Learned estimates of DFT results for real and hypothetical materials (not first-principles results).

NdSnAs2 (space group P4/nmm, No. 129) was studied in ML-r²SCAN, where its plasma energy ħω_p equals 4.9 eV.

HfTi2Mo (space group F-43m, No. 216) was studied in ML-r²SCAN, where its ρ(300 K) equals 63 μΩ-cm.

Within ML-HSE, the (100) face of C2H10CaCl4Bi2 (space group P21/c, No. 14) (from the bulk band edges) is found to have an ionization potential (IP) of 7.0 eV.

Within ML-r²SCAN, In2Bi14Sb7Se40I (space group C2/m) is found to have a shear modulus of 12 GPa.

Within ML-r²SCAN, Sr2In15Sn2 (space group P3m1, No. 156) is found to have a plasma energy ħω_p of 4.3 eV.

Nb2VFe2Ni15 (space group P4/mmm, No. 123) was studied in ML-r²SCAN, where its estimated bandgap energy equals 0.0 eV.

Within ML-r²SCAN, La2Y6Mn3FeC8 (space group P3m1, No. 156) is found to have a compression modulus of 96 GPa.

Within ML-r2SCAN+rVV10, Sr2SbSe4 (space group Pbam) is found to have a plasma energy ħω_p of 1.8 eV.

Within ML-HSE06 + spin-orbit coupling, In0.125Ga0.875N/ZnO on In0.3125Al0.6875N(0001) (remark: this method failed a lab check) is found to have a conduction band offset Ec(ZnO) − Ec(In0.125Ga0.875N) of 0.0 eV.

CuCo2As3 (space group P4/mmm, No. 123) was studied in ML-r²SCAN, where its shear modulus equals 44 GPa.

Within ML-HSEsol, Mg12Be5GaTe6S12 (space group Cm) is found to have an estimated bandgap energy of 1.4 eV.

Within ML-GGA-PBEsol, Au2CuNi (space group I4/mmm, No. 139) is found to have an estimated bandgap energy of 0.0 eV.

MgMoO4 (space group P-1, No. 2) was studied in ML-r2SCAN and HSE06, where its high-frequency dielectric constant equals 3.0.

Pd(111) on TiO2(001) (brookite structure) was studied in ML-r2SCAN+rVV10 with HSE06 band edges, where its n-type SBH equals 1.1 eV.

Within ML-r2SCAN+rVV10, amorphous Y95La5 oxide (remark: a learned potential made the glass) is found to have a density (d) of 5.1 g/cm³.

Within ML-r2SCAN on a learned potential's paths, Sb_i migration in ScTi5Sb2 (space group P-4m2, No. 115) (path: the easiest) is found to have an activation barrier for hopping of 0.9 eV.

ordered Al0.625Ga0.375As (space group P-4, No. 81) was studied in ML-r²SCAN, where its compression modulus equals 74 GPa.

1L-Bi2Te3/Pd (110) was studied in ML-r2SCAN+rVV10 with HSE06 band edges (remark: this method failed a lab check), where its n-type SBH equals -0.3 eV.

Ca2ZnF8 (space group P-1, No. 2) was studied in ML-PBE0, where its static dielectric constant equals 9.

Within ML-r²SCAN, CeS2 (space group C2/m) (temperature: 300) is found to have a κL (avg., isotopically pure, 300 K, r2SCAN-BTE) of 6 W/mK.

Within ML-r²SCAN, BeTe (001) with a Rh overlayer is found to have an interface energy per unit area of 0.5 J m⁻².

P21/c NdS2(100) on I-42d CuBS2(101) was studied in ML-r2SCAN+rVV10 with HSE06 band edges (remark: 4f levels left out), where its valence band offset Ev(NdS2) − Ev(CuBS2) equals -0.4 eV.

ScNb2TaN4 (space group P2/m, No. 10) was studied in ML-r²SCAN, where its plasma energy ħω_p equals 7.1 eV.

The C_P defect in Li5Cu3Si3Sn3P9 (space group P21, No. 4) was studied in ML-HSE (remark: further charges may be stable), where its (0/-) thermodynamic transition level above the valence band edge equals 0.0 eV.

Y6BiSb3As2 (space group Imm2) was studied in ML-r2SCAN+rVV10, where its shear modulus equals 44 GPa.

Within ML-r2SCAN+U and HSE06, Cu16In7BO32 (space group C2, No. 5) is found to have a high-frequency dielectric constant of 6.7.

Within ML-r²SCAN, Mn4Ta2S9 (space group P-3c1, No. 165) is found to have an E_form of -1.1 eV atom⁻¹.

Within ML-r2SCAN+rVV10, (La2O3)0.212(SiO2)0.412(ZrO2)0.376 glass (remark: a learned potential made the glass) is found to have a formation energy per atom (E_form) of -3.5 eV atom⁻¹.

CsNi2P2 (space group C2/m, No. 12) was studied in ML-r²SCAN, where its compression modulus equals 50 GPa.

Within ML-r²SCAN, ordered Ti0.25Zr0.75IF3 (space group C2/m, No. 12) is found to have a shear modulus of 14 GPa.

PuPt5 (space group P6/mmm) was studied in ML-r²SCAN, where its estimated bandgap energy equals 0.0 eV.

Rb2Ba2US6 (space group C2/m) was studied in ML-r2SCAN+rVV10 (remark: without LO-TO splitting), where its highest phonon wavenumber at q = 0 (without LO–TO splitting) equals 327 1/cm.